Surrogate-model predictions

o-hafnia (space group Pca2$_{1}$), (F$_{i}$ + Lu$_{Hf}$) complex / ML-estimated hybrid DFT (HSE06) (remark: shallow levels aren't counted) / charge-state transition level (−/0) referenced to the VBM: 1.09 eV
GaN (gallium(III) nitride), (Nb$_{Ga}$ + Ge$_{Ga}$) complex / ML-estimated hybrid DFT (HSE06) (remark: shallow levels aren't counted) / charge-state transition level (2+/3+) referenced to the VBM: 1.61 eV